Estimates from a network trained on simulations for materials that may not exist (not first-principles results):

ML-r²SCAN gives Pd$_{15}$AlGe$_{4}$ (P4/mmm) a resistivity times mean free path along worst axis of 34 ×10⁻¹⁶ Ω m².
ML-r²SCAN predicts that Sr3LiRh3TaO12 (Cmmm) has a resistivity times mean free path along worst axis of 133 ×10⁻¹⁶ Ω m².
ML-r²SCAN predicts that LaSi$_{2}$Zn$_{3}$ (P6/mmm) has a resistivity times mean free path along worst axis of 22 ×10⁻¹⁶ Ω m².
ML-r²SCAN gives Mg$_{7}$Ir$_{2}$Au$_{2}$ (Imm2) a resistivity times mean free path along worst axis of 24 ×10⁻¹⁶ Ω m².
ML-r²SCAN predicts that CeAl$_{2}$Cr$_{2}$PtSe$_{8}$ (Cc) has a resistivity times mean free path along worst axis of 453 ×10⁻¹⁶ Ω m².
ML-r²SCAN predicts that CoNiSn$_{4}$ (P4/mmm) has a resistivity times mean free path along worst axis of 19 ×10⁻¹⁶ Ω m².
ML-r²SCAN gives IrGe (P6$_{3}$/mmc) a resistivity times mean free path along worst axis of 12 ×10⁻¹⁶ Ω m².
ML-r²SCAN gives Rb$_{2}$CrCo$_{5}$Se$_{9}$ (C2/m) a resistivity times mean free path along worst axis of 326 ×10⁻¹⁶ Ω m².